Estimates for ideal, clean interfaces

ML-predicted r2SCAN+rVV10 predicts that a Sc2C(0001) (P-3m1)/CaCO3(10-11) (R-3c) stack (remark: this method failed a lab check: work of separation) has an interfacial work of separation of 1.1 J/m2.
ML-predicted r2SCAN+rVV10 gives Ba(110) on ZrC(001) (rock salt structure) (remark: this method has passed no lab check, and failed one on pairs that react) an interfacial work of separation of 1.1 J/m2.
ML-predicted r2SCAN+rVV10 predicts that R-3 Te4O9(0001) on I4/mmm Ca4As2O(101) has an interfacial work of separation of 1 J/m2.
ML-predicted r2SCAN+rVV10 gives a Ga2O3(01-12) (R-3c)/Sr3V2O8(0001) (R-3m) stack an interfacial work of separation of 1.2 J/m2.
ML-predicted r2SCAN+rVV10 gives P63/mmc VP(10-10) on Pm-3m YbPd(110) an interfacial work of separation of 2.1 J/m2.
ML-predicted r2SCAN+rVV10 predicts that the Nb(110)/Al2SiO5(101) (andalusite structure) interface (remark: this method failed a lab check: a work of adhesion's change between two substrates) has an interfacial work of separation of 1.6 J/m2.
ML-predicted r2SCAN+rVV10 predicts that a MoTe2(001) (P2_1/m)/BaO2(110) (I4/mmm) stack (remark: this method failed a lab check: work of separation) has an interfacial work of separation of 0.4 J/m2.
ML-predicted r2SCAN+rVV10 gives a Na2HgO2(110) (I4/mmm)/RbHoS2(11-20) (R-3m) stack an interfacial work of separation of 0.5 J/m2.
ML-predicted r2SCAN+rVV10 gives a VNi3(101) (I4/mmm)/PtS(110) (P4_2/mmc) stack (remark: this method failed a lab check: work of separation) an interfacial work of separation of 3.9 J/m2.
ML-predicted r2SCAN+rVV10 gives a V3S(110) (I-42m)/NaMgAs(001) (P4/nmm) stack (remark: this method failed a lab check: work of separation) an interfacial work of separation of 0.6 J/m2.
ML-predicted r2SCAN+rVV10 gives a Pd3Sn(111) (Pm-3m)/FeCo(110) (Pm-3m) stack an interfacial work of separation of 3.4 J/m2.
ML-predicted r2SCAN+rVV10 predicts that an Ir2Si(010) (Pnma)/Hf(10-10) (P6_3/mmc) stack has an interfacial work of separation of 5.1 J/m2.